All results below come from a machine-learned surrogate that estimates what the named method would give; none is a calculation or measurement. Some random noise has been added.

Going by estimated HSE06, the defect-defect binding energy for the Sc_Ge substitutional defect paired with Zr substituting for Si at nearest-neighbour distance in SiGe (remark: all defects neutral) should be 2.5 eV.
With the estimated HSE06 functional, the attachment energy (one extra neutral interstitial joining a neutral cluster, positive if bound) for a dopant-vacancy complex of composition Se4V in Si after capturing interstitial Na works out to 1.88 eV.
For Se at a site normally held by Si adjacent to a single Cl interstitial in silicon (remark: all defects neutral), the defect-defect binding energy at the estimated HSE06 level of theory is about 1.3 eV.
For interstitial Cl with an interstitial Ni atom as its nearest neighbour in Ge (Fd-3m), we find the estimated HSE06 neutral binding energy (referenced to the two isolated neutral defects, positive if pairing is favoured) to be 0.30 eV.
At the estimated HSE06 level, the interstitial binding energy (relative to the existing neutral cluster and a distant neutral interstitial, positive if bound) for the defect in silicon made by adding a single Pd interstitial to a dopant-vacancy complex of composition SbV is 3.2 eV.
As for a single Y atom replacing Si in the first coordination shell of an interstitial W atom in SiGe, ordered as zinc blende (the real alloy is random), the neutral-state binding energy with estimated HSE06 comes out at about 2.1 eV.
The trapping energy (energy released when the neutral cluster binds one more neutral interstitial) for the defect in germanium made by adding one Zn atom in an interstitial position to a vacancy whose nearest neighbours include two In, according to estimated HSE06, is 2.93 eV.
For the nearest-neighbour configuration of an extra Ni atom between lattice sites and interstitial B in SiGe, the pair dissociation energy (energy needed to split the neutral pair into isolated neutral defects) expected from estimated HSE06 is 1.32 eV.
